Machine-learning estimates, not calculations

## hexagonal La2O3 [P-3m1], Na on La's site next to P on O's site
ML-HSE results
remark: shallow levels aren't counted
trap depth Ec − Et (−2/−1): 2.17 eV

## diamond cubic Si [Fd-3m], pair made of a substitutional selenium impurity and a substitutional silver impurity (Se_{Si}–Ag_{Si})
surrogate HSE results
remark: shallow levels aren't counted
trap depth Ec − Et (0/+1): 0.72 eV

## alpha-Al2O3 [R-3c], Ca on Al's site next to Si on O's site
ML-predicted HSE results
remark: shallow levels aren't counted
trap depth Ec − Et (+3/+5): 5.84 eV

## o-HfO2 [Pca21], pair made of the oxygen self-interstitial and a boron-on-hafnium substitution (O_{i}–B_{Hf})
surrogate HSE results
remark: shallow levels aren't counted
trap depth Ec − Et (−1/0): 4.49 eV

## indium gallium zinc oxide InGaZnO4 [P2/m], pair made of a zirconium-on-zinc substitution and an antimony-on-zinc substitution (Zr_{Zn}–Sb_{Zn}), an ordered alloy
ML-predicted HSE results
remark: shallow levels aren't counted
trap depth Ec − Et (+3/+5): 1.45 eV

## zinc-blende SiGe, pair made of interstitial nitrogen and a magnesium-on-silicon substitution (N_{i}–Mg_{Si}), an ordered alloy
ML-HSE results
remark: shallow levels aren't counted
trap depth Ec − Et (−1/0): 0.92 eV

## hexagonal GaN, pair made of an yttrium-on-gallium substitution and a manganese-on-gallium substitution (Y_{Ga}–Mn_{Ga})
ML-HSE results
remark: shallow levels aren't counted
trap depth Ec − Et (0/+1): 2.32 eV

## m-ZrO2, pair made of a tungsten-on-zirconium substitution and a niobium-on-zirconium substitution (W_{Zr}–Nb_{Zr})
ML-predicted HSE results
remark: shallow levels aren't counted
trap depth Ec − Et (+2/+3): 2.36 eV

## alpha-quartz SiO2 [P3221], Nb on Si's site next to Re on Si's site
estimated HSE results
remark: shallow levels aren't counted
trap depth Ec − Et (+1/+2): 4.71 eV

## α-quartz GeO2 [P3121], Mg on Ge's site next to Mo on Ge's site
ML-estimated HSE results
remark: shallow levels aren't counted
trap depth Ec − Et (+1/+2): 4.23 eV

## tetragonal SrTiO3 [I4/mcm], pair made of a phosphorus-on-oxygen substitution and a sodium-on-strontium substitution (P_{O}–Na_{Sr})
ML-predicted HSE results
remark: shallow levels aren't counted
trap depth Ec − Et (+4/+6): 2.3 eV

## HfZrO4 [Pc], N on O's site next to Y on Zr's site, an ordered alloy
ML-HSE results
remark: shallow levels aren't counted
trap depth Ec − Et (+3/+4): 4.33 eV